cubic Ir3Ge7 (110)/rhombohedral Al6Ge5 (11-20) stack / ML-r²SCAN+rVV10 with HSE06 band edges (remark: this method failed a lab check) / electron barrier: 0.67 eV
R-3m PtCoO2(0001) on P-3m1 La2O2S(0001), fit 3 / ML-r²SCAN+rVV10 with HSE06 band edges (remark: this method failed a lab check) / electron barrier: 1.85 eV
cubic NbC (100)/orthorhombic Sb2Se3 (100) stack, fit 2 / ML-r²SCAN+rVV10 with HSE06 band edges (remark: this method failed a lab check) / electron barrier: 0.06 eV
tetragonal CuAu (101)/orthorhombic In4Te3 (010) stack / ML-r²SCAN+rVV10 with HSE06 band edges (remark: this method failed a lab check) / electron barrier: 0.21 eV
cubic SrTl (110)/tetragonal PbTiO3 (100) stack / ML-r²SCAN+rVV10 with HSE06 band edges (remark: this method failed a lab check) / electron barrier: 0.20 eV
Pm-3m HoHg(100) on I23 Bi12SiO20(100), fit 3 / ML-r²SCAN+rVV10 with HSE06 band edges (remark: this method failed a lab check; 4f levels left out) / electron barrier: 0.64 eV
cubic LaCd (100)/rhombohedral Sb2Te2Se (0001) stack / ML-r²SCAN+rVV10 with HSE06 band edges (remark: this method failed a lab check) / electron barrier: -0.20 eV
α-Al (100)/trigonal HfS2 (0001) stack / ML-r²SCAN+rVV10 with HSE06 band edges (remark: this method failed a lab check) / electron barrier: 0.21 eV
P-3m1 TiSe2(0001) on Cmce LaOS(110), fit 3 / ML-r²SCAN+rVV10 with HSE06 band edges (remark: this method failed a lab check) / electron barrier: 2.43 eV
P-6m2 NbN(10-10) on I41/amd ScVO4(101) / ML-r²SCAN+rVV10 with HSE06 band edges (remark: this method failed a lab check) / electron barrier: 1.50 eV
α-Ta (110)/chalcopyrite MgGeAs2 (110) stack / ML-r²SCAN+rVV10 with HSE06 band edges (remark: this method failed a lab check) / electron barrier: 0.53 eV
hexagonal YCu5 (10-10)/rhombohedral KSmS2 (10-14) stack / ML-r²SCAN+rVV10 with HSE06 band edges (remark: this method failed a lab check; 4f levels left out) / electron barrier: 0.48 eV
rhombohedral PtTe (0001)/orthorhombic Sr2PdO3 (001) stack / ML-r²SCAN+rVV10 with HSE06 band edges (remark: this method failed a lab check) / electron barrier: 1.09 eV
cubic NbN (100)/orthorhombic InGaN2 (010) [wurtzite (10-10)] stack / ML-r²SCAN+rVV10 with HSE06 band edges (remark: this method failed a lab check) / electron barrier: -0.03 eV
body-centered tetragonal In (101)/orthorhombic Bi2S3 (100) stack / ML-r²SCAN+rVV10 with HSE06 band edges (remark: this method failed a lab check) / electron barrier: -0.25 eV
I4/mmm In(001) on F-43m BeS(110) / ML-r²SCAN+rVV10 with HSE06 band edges (remark: this method failed a lab check) / electron barrier: 1.36 eV
tetragonal NbAs (001)/cubic BP (100) stack / ML-r²SCAN+rVV10 with HSE06 band edges (remark: this method failed a lab check) / electron barrier: 1.18 eV
Cmcm ScGe(010) on I41/a CaZnF4(112) / ML-r²SCAN+rVV10 with HSE06 band edges (remark: this method failed a lab check) / electron barrier: 1.01 eV
cubic TiC (100)/cubic BaO (100) stack / ML-r²SCAN+rVV10 with HSE06 band edges (remark: this method failed a lab check) / electron barrier: 0.78 eV
cubic HfN (100)/orthorhombic BaSiO3 (001) stack / ML-r²SCAN+rVV10 with HSE06 band edges (remark: this method failed a lab check) / electron barrier: 0.49 eV
hexagonal Cr2AlC (0001)/orthorhombic InS (010) stack, fit 4 / ML-r²SCAN+rVV10 with HSE06 band edges (remark: this method failed a lab check) / electron barrier: 0.79 eV
cubic Ir (100)/cubic C (100) stack, fit 2 / ML-r²SCAN+rVV10 with HSE06 band edges (remark: this method failed a lab check) / electron barrier: 4.35 eV
bcc Nb (110)/monoclinic MgV2O6 (001) stack / ML-r²SCAN+rVV10 with HSE06 band edges (remark: this method failed a lab check) / electron barrier: 0.53 eV
cubic Ca (110)/rutile CoF2 (110) stack / ML-r²SCAN+rVV10 with HSE06 band edges (remark: this method failed a lab check) / electron barrier: 1.86 eV
antifluorite Rh2P (111)/tetragonal NaMgAs (001) stack / ML-r²SCAN+rVV10 with HSE06 band edges (remark: this method failed a lab check) / electron barrier: 0.66 eV
cubic MgPd (100)/ferroelectric orthorhombic ZrO2 (100) stack / ML-r²SCAN+rVV10 with HSE06 band edges (remark: this method failed a lab check) / electron barrier: 0.96 eV
cubic CoSi2 (110)/orthorhombic Sr2Nb2O7 (010) stack / ML-r²SCAN+rVV10 with HSE06 band edges (remark: this method failed a lab check) / electron barrier: 0.04 eV
tetragonal Ir3Si (101)/cubic ZrO2 (111) stack / ML-r²SCAN+rVV10 with HSE06 band edges (remark: this method failed a lab check) / electron barrier: 1.91 eV
TaN (11-20) (P-6m2)/trigonal SrMg2As2 (0001) stack / ML-r²SCAN+rVV10 with HSE06 band edges (remark: this method failed a lab check) / electron barrier: 0.55 eV
cubic Nb3Pt (100)/monoclinic Ga4GeO8 (20-1) stack / ML-r²SCAN+rVV10 with HSE06 band edges (remark: this method failed a lab check) / electron barrier: 0.22 eV
Pnma Ir3Si4(100) on P-3m1 CaZn2P2(0001) / ML-r²SCAN+rVV10 with HSE06 band edges (remark: this method failed a lab check) / electron barrier: 0.79 eV
TiSi2 (001) (Cmcm)/wolframite-type NiWO4 (010) stack / ML-r²SCAN+rVV10 with HSE06 band edges (remark: this method failed a lab check) / electron barrier: 0.51 eV